Estimates, from a fitted model

Columns: ML-estimated bulk modulus [gigapascals]; ML-estimated linear thermal expansion coefficient [10⁻⁶/K]; ML-estimated total thermal conductivity [W m⁻¹ K⁻¹]; ML-estimated Debye temperature [kelvin]
Li₈Mo₆O₂₄Zr, 45.7 17 2.15 388
Ni(BH4)2, 19.3 25 4.43 360
AlMoSi, 175 9 13.5 591
CaTi₀.₈₂Si₁.₁₈O₅, 127 9 3.81 641
FeNaSb, 42.6 24 4.21 239
LaTb5, 36.7 10 7.8 159
Ni₀.₉₇As₀.₀₆Sb₁.₉₄, 102 12 34.5 269
Eu₂Se₄Si, 40.0 13 1.11 203